- hexagonal strontium(0001) on a tetragonal tin dioxide (101) substrate, fit 2: ML-r²SCAN+rVV10 with HSE06 band edges (remark: this method failed a lab check) electron barrier -0.5 eV
- monoclinic tin disulfide(100) surface (space group #11), from the bulk band edges: ML-r2SCAN meta-GGA ionization potential 6.5 eV
- orthorhombic PtCoY2B2N2 (space group #46): ML-r2SCAN meta-GGA shear modulus 109 GPa
- Sc2Cu2In (space group P4/mbm): ML-r²SCAN+rVV10 bulk modulus 98 GPa